| Formula | Space group | Method | Result |
|---|---|---|---|
| Y2Ru5Ga9(103) surface | #139 | ML-r2SCAN meta-GGA | oxygen adsorption energy calculated with the r²SCAN functional -1.5 eV |
| BaCuZn2(010) surface | #63 | ML-RPBE | E_ads(N) from RPBE 0.0 eV |